Estimated by a model fitted to DFT

When interstitial O and the Al_Si substitutional defect on neighbouring sites in α-quartz SiO2 is calculated with surrogate HSE06 (remark: shallow levels aren't counted), the ε(-1/-3) measured down from the conduction band edge is 2.59 eV.
We ran ML-predicted HSE06 on the Re_La-Cu_i complex in hexagonal La2O3 (P-3m1) (remark: shallow levels aren't counted) and found that its charge transition level (+1/0) below the conduction band minimum is 1.08 eV.
When a single Pd atom replacing Si next to the Al_Si substitutional defect in 4H-SiC (P63mc) is calculated with ML-predicted HSE06 (remark: shallow levels aren't counted), the E_C − ε(-2/-3) is 0.33 eV.
When substitutional As on the Zn sublattice paired with Zr replacing a Zn atom in ZnTe (F-43m) is calculated with ML-HSE06 (remark: shallow levels aren't counted), the ε(+2/+1) measured down from the conduction band edge is 1.73 eV.
We ran ML-estimated HSE06 on interstitial Be paired with a Cl interstitial in wurtzite GaN (remark: shallow levels aren't counted) and found that its +2/+1 level below the conduction band minimum is 1.67 eV.
When substitutional P on the C site as a nearest neighbour of one Pt atom in place of a host C atom in diamond (C) is calculated with ML-estimated HSE06 (remark: shallow levels aren't counted), the depth of the 0/-1 level below the CBM is 2.31 eV.
When Si at an Al site paired with an Y_Al substitution in θ-Al2O3 (C2/m) is calculated with ML-HSE06 (remark: shallow levels aren't counted), the CBM-referenced depth of ε(+1/-1) is 0.64 eV.
When a complex of Ag at a Si site and Bi on the Si site in silicon is calculated with ML-estimated HSE06 (remark: shallow levels aren't counted), the transition level below conduction band (0/-1) is 0.4 eV.